Machine-learning estimates, not calculations

Calculations on a hexagonal Hf (10-11)/orthorhombic ZrPtGe (001) junction with ML-predicted r2SCAN+rVV10 yield a W_sep of 4.3 J/m^2.

With ML-predicted r2SCAN+rVV10, we obtain for a WC-type ZrTe (10-11)/orthorhombic GeSe (100) junction (remark: this method failed a lab check: work of separation) a W_sep of 1.5 J/m^2.

Calculations on Pnma Ru2Si(010) on Pnma TiSi(110) with ML-predicted r2SCAN+rVV10 yield a W_sep of 3.7 J/m^2.

Calculations on a monoclinic NbTe2 (20-1)/monoclinic Pt3Si (110) junction with ML-predicted r2SCAN+rVV10 yield a W_sep of 1.2 J/m^2.

With ML-predicted r2SCAN+rVV10, we obtain for a hexagonal Mn5Ge3 (10-10)/hexagonal Ti3Se4 (10-10) junction a W_sep of 1.4 J/m^2.

Calculations on a monoclinic TaS3 (10-1)/cubic LaSn3 (100) junction with ML-predicted r2SCAN+rVV10 yield a W_sep of 1.1 J/m^2.

With ML-predicted r2SCAN+rVV10, we obtain for a hexagonal Ru7B3 (0001)/rock-salt LiI (111) junction (remark: this method failed a lab check: work of separation) a W_sep of 1.3 J/m^2.

With ML-predicted r2SCAN+rVV10, we obtain for a pyrite-type PdSb2 (100)/PbFCl-type LaSF (001) junction (remark: this method failed a lab check: work of separation) a W_sep of 0.5 J/m^2.

With ML-predicted r2SCAN+rVV10, we obtain for a cubic YMg (100)/orthorhombic Bi2S3 (100) junction (remark: this method failed a lab check: work of separation) a W_sep of 3.6 J/m^2.

With ML-predicted r2SCAN+rVV10, we obtain for the interface between Na (110) and AlPO4 (10−12) (berlinite type) (remark: this method failed a lab check: a work of adhesion's change between two substrates) a W_sep of 0.9 J/m^2.

With ML-predicted r2SCAN+rVV10, we obtain for Fm-3m LaBi(100) on P213 RhSi(111) a W_sep of 2.1 J/m^2.

Calculations on the interface between Zn (0001) and HfO2 (101) (tetragonal zirconia structure) with ML-predicted r2SCAN+rVV10 (remark: this method failed a lab check: a work of adhesion's change between two substrates) yield a W_sep of 0.5 J/m^2.

Calculations on a cubic SrTl (110)/rhombohedral MoS2 (0001) junction with ML-predicted r2SCAN+rVV10 (remark: this method failed a lab check: work of separation) yield a W_sep of 0.9 J/m^2.

With ML-predicted r2SCAN+rVV10, we obtain for a cubic PdCu3 (100)/C40 NbGe2 (0001) junction a W_sep of 3.3 J/m^2.

With ML-predicted r2SCAN+rVV10, we obtain for the interface between Tl (0001) and PdSi (111) (MnP type) (remark: this method has passed no lab check, and failed one on pairs that react) a W_sep of 1.4 J/m^2.

With ML-predicted r2SCAN+rVV10, we obtain for a tetragonal YB4 (100)/hexagonal Nb2GaC (0001) junction a W_sep of 3.2 J/m^2.

Calculations on a fcc Al (100)/sillenite Bi12GeO20 (110) junction with ML-predicted r2SCAN+rVV10 (remark: this method failed a lab check: work of separation) yield a W_sep of 1.5 J/m^2.

Calculations on an orthorhombic IrSi (010)/monoclinic SrAl4O7 (100) junction with ML-predicted r2SCAN+rVV10 (remark: this method failed a lab check: work of separation) yield a W_sep of 0.8 J/m^2.

Calculations on a cubic PbTiO3 (100)/tetragonal Cu2HgGeS4 (001) junction with ML-predicted r2SCAN+rVV10 yield a W_sep of 0.9 J/m^2.

With ML-predicted r2SCAN+rVV10, we obtain for C2/c Ta6S(100) on I41/amd Sn(101) a W_sep of 2.4 J/m^2.

With ML-predicted r2SCAN+rVV10, we obtain for Fm-3m Rh(100) on P63/mmc Na3Sb(0001) (remark: this method failed a lab check: work of separation) a W_sep of 1.7 J/m^2.

Calculations on a cubic KMgF3 (100)/tetragonal Cu2CdGeSe4 (001) junction with ML-predicted r2SCAN+rVV10 yield a W_sep of 0.4 J/m^2.

With ML-predicted r2SCAN+rVV10, we obtain for a cubic HfN (100)/cubic SrTl (100) junction a W_sep of 1.4 J/m^2.

Calculations on the interface between Re (0001) and VN (001) (rock salt type) with ML-predicted r2SCAN+rVV10 (remark: this method has passed no lab check, and failed one on pairs that react) yield a W_sep of 2.6 J/m^2.

Calculations on P-6m2 LiPd(10-10) on R-3m RbNdS2(10-11) with ML-predicted r2SCAN+rVV10 (remark: this method failed a lab check: work of separation) yield a W_sep of 0.9 J/m^2.

Calculations on a rhombohedral KSmS2 (10-14)/zinc-blende ZnTe (100) junction with ML-predicted r2SCAN+rVV10 yield a W_sep of 0.7 J/m^2.

With ML-predicted r2SCAN+rVV10, we obtain for Fm-3m Ir2P(110) on I4/mcm TiSb2(110) a W_sep of 2.8 J/m^2.

With ML-predicted r2SCAN+rVV10, we obtain for a L21 Co2FeAl (100)/AlB2-type YSi2 (10-10) junction a W_sep of 5.1 J/m^2.

Calculations on a hexagonal BaAg5 (11-21)/marcasite-type CuSe2 (010) junction with ML-predicted r2SCAN+rVV10 yield a W_sep of 1.3 J/m^2.

Calculations on a cubic RhSi (111)/rhombohedral YOF (01-12) junction with ML-predicted r2SCAN+rVV10 (remark: this method failed a lab check: work of separation) yield a W_sep of 1.3 J/m^2.

Calculations on Hf(0001) on Ta2Si(112) (CuAl2 structure) with ML-predicted r2SCAN+rVV10 (remark: this method has passed no lab check, and failed one on pairs that react) yield a W_sep of 4.3 J/m^2.

With ML-predicted r2SCAN+rVV10, we obtain for P6/mmm TaB2(10-11) on Pbcn Rh2O3(010) (remark: this method failed a lab check: work of separation) a W_sep of 3.2 J/m^2.